| Crystal | Space group | Case | Theory | Remark | Result |
|---|---|---|---|---|---|
| glassy Te-S-Si-Sb (24 at.% S, 20 at.% Si and 9 at.% Sb, balance Te) | - | - | ML-r²SCAN+D3 | a learned potential made the glass | energy of formation per atom -0.20 eV per atom |
| AlAs(001)/YRh2 interface | - | - | ML-DFT (r2SCAN) | - | specific interface energy γi 0.27 J/m^2 |
| Si0.6875Ge0.3125/AlAs0.4375P0.5625 on Ge0.9Sn0.1(001) | - | - | ML-HSE06+SOC | this method failed a lab check | valence band offset Ev(Si0.6875Ge0.3125) − Ev(AlAs0.4375P0.5625) 0.77 eV |
| amorphous SiO2/HfO2 with a mixed-oxide dipole layer (50% Ba, 50% Pa) | - | - | ML-DFT (r2SCAN) | a learned potential made the glass; this method failed a lab check; the HfO2 is largely crystalline | change in threshold voltage -0.688 V |
| Ca3Sr9Bi4Br12 | R-3m | - | ML-hybrid DFT (HSE06) | - | ΔHf -1.89 eV per atom |
| Si20Ni4Ag5Ir | I4/mmm, #139 | - | ML-DFT (r2SCAN) | - | rigidity modulus 35.8 GPa |
| K2Ce2US6 | C2/m, #12 | Ce interstitial (Ce(i)), in the growth that favours it most | ML-r²SCAN+rVV10 with HSE06 band edges | further charges may be stable | defect formation energy at mid-gap 1.52 eV |
| CdZnTe2(001)/LaH2 interface | - | - | ML-r²SCAN with HSE06 band edges | this method failed a lab check | ΦBn 0.08 eV |